To the reader: each result here is what a machine-learned model estimates the named functional would give, not a calculation or measurement. Some random noise has been added.

In this work, the interfacial work of separation for an interface holding O at 6.9 atoms per nm² between Sn(100) and B-ended HfB2(0001) (aluminium diboride structure) (remark: not checked against measurements) at the ML-r2SCAN level is about 0.68 J/m².
In the ML-r2SCAN+rVV10 description of the interface between Ag(001) and C40-type TaSi2(0001) containing an amount of S equivalent to 1.00 ML (remark: this method has passed no lab check, and failed one on pairs that react), the work of separation after relaxation is about 0.9 J/m2.
The table lists the ML-HSE06 defect-pair binding energy for the Cr_i defect next to Ag at an interstitial site in zinc-blende GaAs (remark: all defects neutral) as 0.4 eV.
Using ML-HSE06, we find that the neutral-state binding energy for Ca on the Ge sublattice directly beside Cu substituting for Ge in germanium is 2.2 eV.
Next is one Pd atom in an interstitial position attached to a monovacancy with two Bi substituted in its first shell in germanium (remark: all defects neutral), where ML-HSE06 puts the interstitial-to-cluster binding energy at about 1.8 eV.
Method: ML-r2SCAN; property: segregation energy (best interface site versus semiconductor bulk, negative values favour pile-up); structure: C at an interstitial site where Ba meets Si(001) (remark: an idealized interface); value: -3.3 eV.
The ML-HSE06 functional places the stepwise interstitial binding energy for the Sc interstitial bound to the B4V cluster in silicon (remark: all defects neutral) at about 4.2 eV.
Property: minimum segregation energy (interface minus semiconductor interior, at the most favourable site); system: interstitial Au sitting between the amorphous La2O3 film and the Ge(001) surface (remark: an idealized interface; a learned potential made the glass); ML-r2SCAN value: -2.2 eV.
ML-r2SCAN interfacial segregation energy (energy at the preferred interface site, taking the semiconductor interior as zero) for the Y3Si5/SiGe(001) heterointerface hosting the O interstitial (remark: an idealized interface): about -1.2 eV.
Result for baddeleyite-type HfO2(-111) coated with Cr(110), with an amount of Al equivalent to 0.57 ML at the boundary (remark: this method failed a lab check: a work of adhesion's change between two substrates), ML-r2SCAN+rVV10 level, relaxed work of separation (impurity left on the energetically preferred surface): about 1.4 J/m².
As for the Pt(001)-on-SrMoO4(112) (scheelite structure) interface carrying 5.6e14 atoms/cm² of B (remark: this method failed a lab check: a work of adhesion's change between two substrates), the relaxed separation work (lower of the values for leaving the impurity on the film or on the substrate) with ML-r2SCAN+rVV10 comes out at about 0.9 J/m².
For an interface holding a sheet density of 6.3e14 C atoms per cm² between TiN(001) and β-YF3-type YF3(010) (remark: this method failed a lab check: a work of adhesion's change between two substrates), the ML-r2SCAN+rVV10 film-substrate work of separation (including relaxation, with the impurity remaining on the surface where it is more stable) is 0.71 J/m².
